Machine-learning estimates, not calculations

Crystal & Space group & Case & Theory & Remark & Result \\
\hline
monoclinic ZrO2 & - & Nb on the Zr site beside Ba in place of one Zr atom & estimated HSE06 & shallow levels aren't counted & +2/+1 level, VBM-referenced 0.54 eV \\
zinc-blende BN & - & single In atom replacing B with one Ta atom in place of a host B atom as its nearest neighbour & ML-HSE06 & - & association energy for In_B(0) + Ta_B(+1) → In_B–Ta_B(+1) 0.25 eV \\
zinc-blende InP & F-43m & Cl at a site normally held by P as a nearest neighbour of a single Mn atom replacing In & estimated HSE06 & - & binding energy (positive if they attract) (between neutral defects) 1.71 eV \\
molybdenite (MoS2) & P63/mmc & 1NN complex of Re substituting for Mo with substitutional Mg on the Mo site & ML-estimated HSE06 & shallow levels aren't counted & transition level above valence band (-1/-2) 0.9 eV \\